Estimated by a model fitted to DFT

When Fm-3m Au(111) on Pbcn FeAl3Si2(001) is calculated with ML-predicted r2SCAN+rVV10, the work of separation is 3.19 J/m².
When a film of MgV2O6(001) on monoclinic BiVO4(11-1) is calculated with ML-predicted r2SCAN+rVV10, the work of separation is 0.73 J/m².
We ran ML-predicted r2SCAN+rVV10 on Pnma Co2Si(100) on C2/m Ni3Sn4(100) and found that its work of separation is 3.75 J/m².
When a film of Pd16S7(110) on SiTe2(01-11) is calculated with ML-predicted r2SCAN+rVV10, the work of separation is 1.88 J/m².
We ran ML-predicted r2SCAN+rVV10 on a film of TaN(10-10) (P-62m) on AlP(111)A (remark: this method failed a lab check: work of separation) and found that its work of separation is 2.66 J/m².
When P6/mmm NbAu2(11-20) on Fm-3m Co2MnAl(100) is calculated with ML-predicted r2SCAN+rVV10, the work of separation is 4.04 J/m².
When a film of Ni(110) on Mo2C(101) is calculated with ML-predicted r2SCAN+rVV10, the work of separation is 4.74 J/m².
When a film of Ta5N6(0001) on TlSbTe2(0001) is calculated with ML-predicted r2SCAN+rVV10 (remark: this method failed a lab check: work of separation), the work of separation is 1.57 J/m².